Surrogate-model predictions

compound, theory, remark, work of interfacial separation [J/m^2]
carbon(0001) (P63/mmc)/InGaAs2(100) (P-4m2) [zincblende (110)] junction, estimated r2SCAN+rVV10, this method failed a lab check: work of separation, 0.27
tantalum arsenide (101) (I41md)/niobium(111) (Im-3m) junction, estimated r2SCAN+rVV10, -, 3.69